Predictions of a model fitted to DFT for real and hypothetical materials (not simulated directly)

[ML-DFT-r2SCAN] Zr3Ta/amorphous ZrO2 stack (remark: a learned potential made the glass; this method failed a lab check): effective work function = 3.73 eV
[ML-DFT-r2SCAN] Rh3Y on amorphous Al2O3 (remark: a learned potential made the glass; this method failed a lab check): effective work function = 4.08 eV
[ML-DFT-r2SCAN] crystalline Hf3Al on amorphous SiO2 (remark: a learned potential made the glass; this method failed a lab check): effective work function = 3.73 eV
[ML-DFT-r2SCAN] AuZr on amorphous ZrO2 (remark: a learned potential made the glass; this method failed a lab check): effective work function = 3.73 eV
[ML-DFT-r2SCAN] LuZr/amorphous HfO2 stack (remark: a learned potential made the glass; this method failed a lab check): effective work function = 3.34 eV
[ML-DFT-r2SCAN] W3Tc on amorphous Al2O3 (remark: a learned potential made the glass; this method failed a lab check): effective work function = 4.10 eV
[ML-DFT-r2SCAN] Mo3Mn on amorphous SiO2 (remark: a learned potential made the glass; this method failed a lab check): effective work function = 4.04 eV
[ML-DFT-r2SCAN] Zn3Zr/amorphous Al2O3 stack (remark: a learned potential made the glass; this method failed a lab check): effective work function = 3.78 eV
[ML-DFT-r2SCAN] Zr3Mg/amorphous HfO2 stack (remark: a learned potential made the glass; this method failed a lab check): effective work function = 3.38 eV
[ML-DFT-r2SCAN] Ca3Cr/amorphous HfSiO4 stack (remark: a learned potential made the glass; this method failed a lab check): effective work function = 3.66 eV
[ML-DFT-r2SCAN] Ba3Re/amorphous Al2O3 stack (remark: a learned potential made the glass; this method failed a lab check): effective work function = 3.23 eV
[ML-DFT-r2SCAN] crystalline Ag3Nb/amorphous Al2O3 stack, interfacial oxygen 7 nm⁻² (remark: a learned potential made the glass; this method failed a lab check): effective work function = 5.27 eV
[ML-DFT-r2SCAN] crystalline NbTaN2/amorphous ZrO2 stack (remark: a learned potential made the glass; this method failed a lab check): effective work function = 3.89 eV
[ML-DFT-r2SCAN] Ni3Au on amorphous HfO2 (remark: a learned potential made the glass; this method failed a lab check): effective work function = 4.43 eV
[ML-DFT-r2SCAN] largely disordered Cd3Al on amorphous ZrO2 (remark: a learned potential made the glass; this method failed a lab check): effective work function = 3.70 eV
[ML-DFT-r2SCAN] Y3Re/amorphous HfO2 stack (remark: a learned potential made the glass; this method failed a lab check): effective work function = 3.28 eV
[ML-DFT-r2SCAN] crystalline W3Y/amorphous ZrO2 stack (remark: a learned potential made the glass; this method failed a lab check): effective work function = 3.60 eV
[ML-DFT-r2SCAN] AuMo/amorphous HfO2 stack (remark: a learned potential made the glass; this method failed a lab check): effective work function = 4.33 eV
[ML-DFT-r2SCAN] Re3Ru/amorphous Al2O3 stack, interfacial oxygen 2 nm⁻² (remark: a learned potential made the glass; this method failed a lab check): effective work function = 4.57 eV
[ML-DFT-r2SCAN] AuCa/amorphous HfO2 stack (remark: a learned potential made the glass; this method failed a lab check): effective work function = 3.33 eV
[ML-DFT-r2SCAN] Al3Co/amorphous HfSiO4 stack, interfacial oxygen 4.5 nm⁻² (remark: a learned potential made the glass; this method failed a lab check): effective work function = 3.99 eV
[ML-DFT-r2SCAN] crystalline NbMgN2/amorphous ZrO2 stack (remark: a learned potential made the glass; this method failed a lab check): effective work function = 3.61 eV
[ML-DFT-r2SCAN] crystalline SnTcC2/amorphous ZrO2 stack, interfacial oxygen 4.5 nm⁻² (remark: a learned potential made the glass; this method failed a lab check): effective work function = 4.15 eV
[ML-DFT-r2SCAN] OsY/amorphous Al2O3 stack (remark: a learned potential made the glass; this method failed a lab check): effective work function = 3.35 eV